# Properties predicted by machine learning for possibly hypothetical materials (not simulated directly)

compound	symmetry	system	functional	electron affinity [eV]
AgHgPS<sub>4</sub>	No. 7	(001) facet, from the bulk band edges	ML-HSE06 hybrid DFT	3.96
Gd2Zr2O7	Cc	(010) surface, from the bulk band edges	ML-HSE06 hybrid DFT	0.84
Aurivillius-phase strontium bismuth niobate	No. 36	(100) facet, from the bulk band edges	ML-HSE06 hybrid DFT	4.77
beryllium diphosphide	No. 92	(101) facet, from the bulk band edges	ML-r2SCAN meta-GGA	4.21
Zn<sub>2</sub>PbF<sub>8</sub> (zinc lead fluoride)	No. 12	(001) facet, from the bulk band edges	ML-r2SCAN meta-GGA	7.20
RbMnTe<sub>3</sub>O<sub>13</sub>	No. 129	(101) facet, from the bulk band edges	ML-r2SCAN meta-GGA	6.86
ordered Mg<sub>0.5</sub>Cd<sub>0.5</sub>Se	No. 26	(310) facet, from the bulk band edges	ML-HSE06 hybrid DFT	4.08
CuGaTeSe	Cc	(010) surface, from the bulk band edges	ML-HSE06 hybrid DFT	3.98
SrHf<sub>4</sub>O<sub>9</sub> (strontium hafnium oxide)	No. 5	(31-1) facet, from the bulk band edges	ML-r2SCAN meta-GGA	1.84
Y<sub>4</sub>N<sub>2</sub>Te<sub>2</sub>O	No. 12	(010) facet, from the bulk band edges	ML-HSE06 hybrid DFT	2.52
scandium aluminate	No. 62	(010) facet, from the bulk band edges	ML-r2SCAN meta-GGA	0.85
silicon nitride	No. 12	(001) facet, from the bulk band edges	ML-r2SCAN meta-GGA	2.32